Estimates, from a fitted model

# ML-estimated band-gap energy [electron volts]; ML-estimated heat of formation [eV per atom]; ML-estimated Debye temperature Θ_D [kelvin]
ZnSrGeS$_{4}$ (Ama2, No. 40) is 3.44 -1.22 286
MgCl2.97Br0.03 is 4.43 -1.73 256
Sm(InS2)3 is 1.11 -1.15 270
Rb$_{4}$Si$_{3}$S$_{15}$ is 3.06 -0.91 197
La$_{1.9}$Gd$_{0.1}$O$_{3}$ is 5.46 -3.75 359
Yb$_{2}$Cd$_{3}$Sb$_{2}$IrO$_{13}$ is 2.32 -2.03 376
In$_{5}$C$_{3}$N$_{0.7}$P$_{0.3}$ is 0.93 0.38 295
Al$_{1.55}$Ga$_{0.45}$O$_{3}$ is 7.31 -3.21 815
OsSe$_{1.5}$S$_{0.5}$ is 1.35 -0.43 363
Ba2Sc2B4S11 is 2.54 -1.41 288
EuSe$_{0.7}$S$_{0.3}$ is 1.93 -2.36 236
Ba2Sb2Se3O2 is 1.74 -1.65 196
Mn$_{0.06}$TePb$_{0.94}$ is 0.37 -0.36 167
PI$_{3}$O$_{6}$ is 2.50 -1.00 201
SrCa3H6Au2O10 is 2.85 -1.75 335
Cs$_{3}$Sb$_{0.75}$Bi$_{1.25}$Cl$_{9}$ is 2.84 -1.60 148
potassium tetraiodozincate (K$_{2}$ZnI$_{4}$) (Pnma, No. 62) is 4.27 -1.32 115
K2Hg3Si2Se8 is 2.29 -0.66 151
Sn0.83Mo0.0077V0.1472S2 is 1.67 -0.54 231
Cu$_{0.1}$Ni$_{0.9}$La$_{2}$O$_{4}$ is 3.35 -3.01 382
ordered In$_{0.875}$Ga$_{0.125}$As is 0.49 -0.30 249
Fe$_{0.75}$Ru$_{0.25}$P$_{4}$ is 0.29 -0.41 672
Bi$_{4}$Cu$_{3}$V$_{2}$Se$_{14}$ is 0.40 -0.42 169
CeMg2CuH7 is 1.69 -0.38 486
NiK$_{4}$As$_{2}$S$_{8}$ is 1.68 -0.81 222
Mg2In4H2S9 is 2.70 -0.84 245
RbCl$_{3}$Te$_{2}$O$_{12}$ is 4.28 -0.59 214
Ca$_{0.98}$Sn$_{0.02}$S is 4.31 -2.44 435
Sr$_{10}$Ge$_{16}$B$_{6}$O$_{51}$ is 5.27 -2.54 456
Sb$_{2}$Te$_{2.9}$S$_{0.1}$ is 0.32 -0.13 165
RbNaTe (P4/nmm) is 2.61 -1.16 166
Tb$_{0.7}$Eu$_{0.3}$V$_{2}$BiO$_{8}$ is 2.62 -2.55 343